- barium pentatitanate [P2_1/c]: ML-DFT (r2SCAN) mh* 5.3 m_e
- Sb16H13Cl2N [Imm2]: ML-r2SCAN+rVV10 mh* 0.95 m_e